* Ta2LaNaO7 (No. 36): ML-DFT (r2SCAN) E_f -3.24 eV/atom
* Sn3IrLa (No. 31): ML-DFT (r2SCAN) E_f -0.62 eV/atom